Estimates, from a fitted model

The ML-estimated static permittivity of Ba2.91Sr0.09Zn5In2O11 is 13.9.